Machine-learning estimates, not calculations

formula  functional  remark  work per unit area to separate the interface into two free surfaces [J/m^2]
trigonal Co2AlSi2(0001) grown on tetragonal CuGaSe2(101)  ML-predicted r2SCAN+rVV10  this method failed a lab check: work of separation  1.25